Estimates, from a fitted model

compound | ML-estimated elastic constant C13 [GPa]
Mn0.98Mg0.01Ca0.0095Sr0.0005CO3 (R-3c) = 75
Ni0.99Zn0.01F2 = 90
W5SiGe2 = 173
Ti5Ca2Si = 37.8
Mn0.9V0.1 = 40.7
NiFe3Cl8 = 12.0
RbCl3 (#140) = 6.1
CeScGa5 (P4/mmm) = 44.0
NaInGa4Se8 = 18.9
PtMnO3 = 130
Ti0.94Nb0.06B1.97 = 100
Mg2Os2Ce = 73
Pd2Zr2Si (#127) = 127
Fe2TiGe2 = 62
Rh2V = 157
CrGe2 = 59
ErAsO4 = 94
Cd2H12PdC5 = 12.8
Hf0.5V0.5 = 88
W4O9 = 167
SrMg(CS3)2 = 25.5
CrLaF6 = 45.1
Dy0.9La0.1 = 24.3